Surrogate-model predictions

ML-DFT-HSE06 run on cubic yttria, Ta_Y-Be_Y complex (remark: shallow levels aren't counted) finished: E_CBM - E(+2/+1) = 4.88 eV
ML-estimated DFT-HSE06 run on quartz (silicon dioxide) in P3₂21, C_Si-Br_O complex (remark: shallow levels aren't counted) finished: E_CBM - E(+2/+1) = 7.75 eV
ML-estimated DFT-HSE06 run on 4H-SiC in P63mc, interstitial C next to interstitial Li (remark: shallow levels aren't counted) finished: E_CBM - E(+2/+1) = 2.39 eV
ML-predicted DFT-HSE06 run on diamond cubic silicon, Hᵢ-Se_Si complex (remark: shallow levels aren't counted) finished: E_CBM - E(+1/0) = 0.1 eV
ML-DFT-HSE06 run on monoclinic ZrO2 in P21/c, Fe on Zr's site next to interstitial Na (remark: shallow levels aren't counted) finished: E_CBM - E(+2/+1) = 4.6 eV
estimated DFT-HSE06 run on zinc-blende Si₀.₅Ge₀.₅, Fᵢ-N_Si complex, an ordered alloy (remark: shallow levels aren't counted) finished: E_CBM - E(+1/0) = 1.1 eV
ML-estimated DFT-HSE06 run on α-aluminum oxide, Cᵢ-Fe_Al complex (remark: shallow levels aren't counted) finished: E_CBM - E(-1/-2) = 2.36 eV
estimated DFT-HSE06 run on rutile titania, Cl_O-Ag_Ti complex (remark: shallow levels aren't counted) finished: E_CBM - E(+3/0) = 2.84 eV
surrogate DFT-HSE06 run on wurtzite AlN in P63mc, C on Al's site next to C on Al's site (remark: shallow levels aren't counted) finished: E_CBM - E(0/-1) = 1.5 eV
estimated DFT-HSE06 run on tetragonal germania, Naᵢ-I_O complex (remark: shallow levels aren't counted) finished: E_CBM - E(+3/+2) = 3.65 eV
surrogate DFT-HSE06 run on cubic scandia, Hᵢ-Cuᵢ complex (remark: shallow levels aren't counted) finished: E_CBM - E(0/-2) = 0.31 eV
surrogate DFT-HSE06 run on zinc-blende ZnS, In_Zn-Al_Zn complex (remark: shallow levels aren't counted) finished: E_CBM - E(+2/+1) = 0.61 eV
ML-DFT-HSE06 run on monoclinic hafnia, Y_Hf-B_Hf complex (remark: shallow levels aren't counted) finished: E_CBM - E(+1/0) = 5.18 eV
ML-DFT-HSE06 run on zircon-type hafnium orthosilicate, Coᵢ-B_Hf complex (remark: shallow levels aren't counted) finished: E_CBM - E(+1/0) = 3.53 eV
ML-DFT-HSE06 run on wurtzite gallium(III) nitride in P6₃mc, V_N-I_N complex (remark: shallow levels aren't counted) finished: E_CBM - E(+3/+2) = 1.26 eV
estimated DFT-HSE06 run on 2H-tungsten diselenide in P6₃/mmc, V_Se-Li_W complex (remark: shallow levels aren't counted) finished: E_CBM - E(-1/-2) = 0.42 eV
estimated DFT-HSE06 run on B3 aluminum arsenide, Se_As-Mo_Al complex (remark: shallow levels aren't counted) finished: E_CBM - E(+2/+1) = 1.42 eV
estimated DFT-HSE06 run on diamond-cubic germanium, Ti_Ge-N_Ge complex (remark: shallow levels aren't counted) finished: E_CBM - E(0/-1) = 0.51 eV
ML-predicted DFT-HSE06 run on 2H-molybdenum disulphide in P6₃/mmc, Mg_Mo-C_S complex (remark: shallow levels aren't counted) finished: E_CBM - E(-2/-3) = 0.13 eV
ML-estimated DFT-HSE06 run on zirconium orthosilicate in I4₁/amd, Y_Zr-F_O complex (remark: shallow levels aren't counted) finished: E_CBM - E(+1/0) = 6.4 eV
surrogate DFT-HSE06 run on ordered Hf₀.₅Zr₀.₅O₂ in Pc, V_Zr-Ge_Zr complex, an ordered alloy (remark: shallow levels aren't counted) finished: E_CBM - E(-2/-4) = 3.64 eV
estimated DFT-HSE06 run on zinc-blende GaSb in F-43m, C on Sb's site next to Cl on Sb's site (remark: shallow levels aren't counted) finished: E_CBM - E(+1/0) = 0.28 eV
ML-DFT-HSE06 run on zinc-blende ZnSe, V_Se-Nb_Zn complex (remark: shallow levels aren't counted) finished: E_CBM - E(+3/+1) = 1.59 eV
estimated DFT-HSE06 run on sinoite (disilicon dinitride oxide), Zr_Si-K_Si complex (remark: shallow levels aren't counted) finished: E_CBM - E(-2/-3) = 3.33 eV